Rough figures, taken from calculations and perturbed at random

A defect pair of Hf at the Zr position and Sc at the Zr position (Hf_Zr–Sc_Zr) in monoclinic ZrO2 was studied in approximate DFT-HSE06 (remark: the host may rearrange around Sc_Zr(+1)), where its binding energy Eb for (Hf_Zr–Sc_Zr)^{2+} from Hf_Zr^{0} + Sc_Zr^{+} + h⁺ (energy released on pairing) equals -0.1 eV.